Machine-learning estimates, not calculations

## crystalline InGaZnO4, with Ga and Zn ordered in rows, complex of Ge in place of one In atom and Mg in place of one In atom
surrogate HSE06 results
binding energy for all-neutral constituents: 2.86 eV

## cubic diamond (C), As at a C site paired with an extra, interstitial Fe atom
estimated HSE06 results
remark: shallow levels aren't counted
position of the 0/-1 level above the VBM: 4.66 eV

## 4H-SiC, substitutional vanadium on the silicon site next to substitutional lanthanum on the carbon site
surrogate hybrid DFT (HSE06) results
binding energy (positive if they attract) (between neutral defects): 1.74 eV

## w-AlN, Mn atom occupying an Al site next to a Co interstitial
ML-predicted HSE06 results
remark: shallow levels aren't counted
-1/-2 level relative to the VBM: 5.5 eV